Machine-learning estimates, not calculations

- SiC [P63mc], Mn migration by the interstitial mechanism, 4H, charge +2: ML-DFT (r2SCAN) migration barrier 2.85 eV
- ordered Hf0.5Zr0.5O2 [Pc], potassium incorporated on the hafnium sublattice complexed with fluorine at an interstitial site (K_Hf–F_i), atomically ordered alloy: estimated hybrid DFT (HSE06) (remark: shallow levels aren't counted) trap level E_t − E_v (−2/−4) 2.2 eV
- θ-Al2O3 [C2/m], Mn_i diffusion, net charge +4: ML-estimated DFT (r2SCAN) migration barrier 1.64 eV
- HfO2 [Pca2_1], aluminum incorporated on the hafnium sublattice complexed with lutetium incorporated on the hafnium sublattice (AlHf–LuHf): ML-predicted hybrid DFT (HSE06) E_b for Fermi level at the host's own trapped hole's level (energy cost of separating the pair) 1.24 eV
- GaN, yttrium incorporated on the gallium sublattice complexed with copper at an interstitial site (Y_Ga–Cu_i): ML-hybrid DFT (HSE06) E_b for Y_Ga^0 + Cu_i^+2 → (Y_Ga–Cu_i)^+2 (energy cost of separating the pair) 0.23 eV
- bixbyite In2O3, lanthanum incorporated on the indium sublattice complexed with iron at an interstitial site (La_In–Fe_i): ML-estimated hybrid DFT (HSE06) E_b for La_In^0 + Fe_i^+2 → (La_In–Fe_i)^+2 (energy cost of separating the pair) 0.21 eV
- ZnO, Nb_i diffusion, net charge +4: ML-estimated hybrid DFT (HSE06) migration barrier 1.45 eV
- β-Si3N4 [P63/m], Be on Si's site next to O on N's site: ML-estimated hybrid DFT (HSE06) E_b for Be_Si^-2 + O_N^-1 → (Be_Si–O_N)^-3 (energy cost of separating the pair) -0.77 eV